Estimated by a model fitted to DFT

{"formula": "Pm-3m ScPd3(110) on Pna21 BiInO3(100)", "xc": "ML-predicted r²SCAN+rVV10", "remark": "this method failed a lab check: work of separation", "work of interfacial separation [J/m2]": 2.28}
{"formula": "P-3m1 CaMg2As2(0001) on P63mc ZnS(0001)A [4H polytype]", "xc": "ML-predicted r²SCAN+rVV10", "work of interfacial separation [J/m2]": 0.49}
{"formula": "Fm-3m InTe(100) on Pm-3m MgPd(110)", "xc": "ML-predicted r²SCAN+rVV10", "work of interfacial separation [J/m2]": 1.34}
{"formula": "Ag(001) in contact with NbN(001) (rock salt structure)", "xc": "ML-predicted r²SCAN+rVV10", "remark": "this method has passed no lab check, and failed one on pairs that react", "work of separation (WoS) [J/m2]": 1.54}
{"formula": "cubic NaI(100)/tetragonal NiF2(100) stack", "xc": "ML-predicted r²SCAN+rVV10", "work of interfacial separation [J/m2]": 0.54}
{"formula": "P63/mmc Tc(0001) on Pm-3m RbGeI3(110)", "xc": "ML-predicted r²SCAN+rVV10", "remark": "this method failed a lab check: work of separation", "work of interfacial separation [J/m2]": 1.45}
{"formula": "tetragonal AgYTe2(001)/cubic KCl(100) stack", "xc": "ML-predicted r²SCAN+rVV10", "work of interfacial separation [J/m2]": 0.24}
{"formula": "hexagonal ThNi2(10-11)/orthorhombic TcP3(100) stack", "xc": "ML-predicted r²SCAN+rVV10", "remark": "this method failed a lab check: work of separation", "work of interfacial separation [J/m2]": 3.21}
{"formula": "hexagonal Er(10-10)/cubic Si(111) stack", "xc": "ML-predicted r²SCAN+rVV10", "remark": "this method failed a lab check: work of separation", "work of interfacial separation [J/m2]": 3.19}
{"formula": "hexagonal ZrTe(10-11)/cubic DyH2(111) stack", "xc": "ML-predicted r²SCAN+rVV10", "work of interfacial separation [J/m2]": 1.66}
{"formula": "rhombohedral Ni3Se2(01-12)/tetragonal ZnSnAs2(110) stack", "xc": "ML-predicted r²SCAN+rVV10", "remark": "this method failed a lab check: work of separation", "work of interfacial separation [J/m2]": 1.26}
{"formula": "orthorhombic HfSi(210)/orthorhombic BiGaO3(001) stack", "xc": "ML-predicted r²SCAN+rVV10", "remark": "this method failed a lab check: work of separation", "work of interfacial separation [J/m2]": 1.41}
{"formula": "cubic Pd(110)/tetragonal Cu2CdSnS4(001) stack", "xc": "ML-predicted r²SCAN+rVV10", "remark": "this method failed a lab check: work of separation", "work of interfacial separation [J/m2]": 1.66}
{"formula": "cubic YSe(100)/tetragonal MnO2(100) stack", "xc": "ML-predicted r²SCAN+rVV10", "remark": "this method failed a lab check: work of separation", "work of interfacial separation [J/m2]": 2.87}
{"formula": "In(101) on YTaO4(010) (M′-fergusonite structure)", "xc": "ML-predicted r²SCAN+rVV10", "remark": "this method failed a lab check: a work of adhesion's change between two substrates", "work of separation (WoS) [J/m2]": 0.44}
{"formula": "R-3m PtCoO2(01-12) on Pm-3m LiTl(110)", "xc": "ML-predicted r²SCAN+rVV10", "work of interfacial separation [J/m2]": 2.25}
{"formula": "cubic YZn(111)/hexagonal Be(0001) stack", "xc": "ML-predicted r²SCAN+rVV10", "work of interfacial separation [J/m2]": 2.58}
{"formula": "trigonal ZrTe2(0001)/cubic Rh(111) stack", "xc": "ML-predicted r²SCAN+rVV10", "work of interfacial separation [J/m2]": 1.52}
{"formula": "rhombohedral RbHoS2(10-14)/orthorhombic BiNbO4(010) stack", "xc": "ML-predicted r²SCAN+rVV10", "work of interfacial separation [J/m2]": 0.48}
{"formula": "cubic VIr3(110)/hexagonal K3Sb(0001) stack", "xc": "ML-predicted r²SCAN+rVV10", "remark": "this method failed a lab check: work of separation", "work of interfacial separation [J/m2]": 1.56}
{"formula": "Pm-3m ThRh3(111) on Fm-3m GeTe(100)", "xc": "ML-predicted r²SCAN+rVV10", "remark": "this method failed a lab check: work of separation", "work of interfacial separation [J/m2]": 2.7}
{"formula": "Pnma IrSi(011) on P63/mmc Ho(10-10)", "xc": "ML-predicted r²SCAN+rVV10", "work of interfacial separation [J/m2]": 4.05}
{"formula": "cubic ErMg(100)/cubic PtAs2(100) stack", "xc": "ML-predicted r²SCAN+rVV10", "remark": "this method failed a lab check: work of separation", "work of interfacial separation [J/m2]": 3.19}
{"formula": "orthorhombic CrB(010)/tetragonal Y2Ge2O7(001) stack", "xc": "ML-predicted r²SCAN+rVV10", "remark": "this method failed a lab check: work of separation", "work of interfacial separation [J/m2]": 1.73}